Predictions of a model fitted to DFT for real and hypothetical materials:

ML-HSE06 run on Mg₃Ga₂P₄ (I-42m), nitrogen at the phosphorus position (remark: further charges may be stable) finished: (0/-1) charge transition level above the VBM = 2.09 eV